Source of all values: a machine-learned model estimating the named method's output, not calculations or measurements. Some random noise has been added.

The surrogate r2SCAN+rVV10 data give the relaxed adhesion energy (work per area to split the interface, minimized over which surface keeps the impurity) for YF3(111) (β-YF3 structure) covered first with F impurities at 4.2e14 cm⁻² and then with Ir(111) (remark: this method failed a lab check: a work of adhesion's change between two substrates) as 1.1 J/m².
Using surrogate r2SCAN, we find that the impurity-modified work of separation for Os(0001) on caesium chloride-type RuSi(110) with S at an areal density of 9.6 nm^-2 trapped beneath the film (remark: not checked against measurements) is about 0.3 J/m².
The relaxed work of separation (impurity left on the energetically preferred surface) obtained with surrogate r2SCAN for matlockite-type LaOBr(001) covered first with 2/3 ML of S and then with Cr(110) (remark: not checked against measurements) is about 0.1 J/m².
The surrogate r2SCAN work of separation for LaAlO3(10-10) (rhombohedral perovskite structure) coated with Na(110), with Zr at an areal density of 11.4 nm^-2 at the boundary (remark: not checked against measurements) is 1.1 J/m².
Note that the surrogate r2SCAN interfacial work of separation for the Os(0001)/PbF2(110) (fluorite structure) interface with 5.1e14 atoms/cm² of C (remark: not checked against measurements) is about 0.1 J/m2.
